## Mn2NiO24P6Ti3 [P1]
ML-r2SCAN+U results
ρ_calc: 3.29 g/cm^3